Neural-network predictions for known or invented materials (not simulated directly):

ML-r2SCAN+rVV10 run on Na3Mg2SbS6 (space group I41/a, no. 88) finished: electron effective mass m* = 0.7 m_0